Estimates, from a fitted model

Columns: ML-estimated bulk modulus [GPa]; ML-estimated formation enthalpy [eV/atom]
TaAg3S4 = 24.2 -0.54
scandium boride ScB6 = 174 -0.41
copper barium sulfide CuBa2S3 = 50 -1.74
samarium ruthenium oxide Sm3Ru2O9 = 158 -2.61
orthorhombic KMgCl3 = 28.7 -2.29
Cu5Se4N2O12 = 43.7 -0.69
NdSbO4 = 145 -2.66
europium barium selenide EuBa3Se4 = 44.2 -2.32
Mg-Ga-Pt compound MgGaPt (P63/mmc, no. 194) = 113 -0.70
neodymium niobium sulfide NdNbS4 = 79 -1.60
rhenium silicide Re7Si3 (P63mc, no. 186) = 313 -0.23
WZnSb = 127 0.02
nickel silver fluoride Ni3Ag4F10 = 83 -1.72
sodium manganese zinc oxide Na2Mn2.7Zn0.3O7 = 92 -1.97
F10GeMn3 = 70 -2.87
Mn-Sc compound Mn0.01Sc0.99 = 57 -0.13
thulium cesium telluride TmCsTe2 (P-421m, no. 113) = 28.9 -1.56
nickel iridium oxide Ni0.62Ir0.38O2 (P42/mnm, no. 136) = 187 -0.91
titanium manganese selenide TiMn2Se6 = 41.2 -0.80
tantalum thallium selenide TaTl3Se4 = 22.2 -0.59
Ca3Se = 32.4 -1.11
Rb2SeBr6 = 16.1 -1.03
cesium platinum oxide Cs2Pt2O3 = 38.1 -1.04
SmNdO3 = 143 -3.77